Approximate values from a learned model for possibly hypothetical materials (not simulated directly):

ML-r2SCAN+rVV10 gives PbGe3Se4 (Pmn2_1) a cohesive energy of 3.53 eV atom⁻¹.
ML-r2SCAN+rVV10 gives CdHo2O4 (I4/mmm) a cohesive energy of 6.20 eV atom⁻¹.